At the ML-r2SCAN with HSE06's shift level, amorphous La64Be26Ti10 oxide (remark: a learned potential made the glass; this method failed a lab check) shows an estimated Tauc gap of 4.75 eV.

At the ML-DFT (r2SCAN) level, the NbCo₂Ga–Si (100) interface shows a specific interfacial energy of 1.36 J/m2.

According to ML-DFT (r2SCAN), a (011̄2)-oriented trigonal Ti₂Ac₃LiO₉ surface (P3̄m1, trigonal) has a surface energy per unit area of 1.10 J/m2.

According to ML-r2SCAN+rVV10, the hexagonal ZrNi₃ (0001)/orthorhombic ZnSiN₂ (100) interface (remark: this method failed a lab check) has an interfacial work of separation of 2.95 J/m2.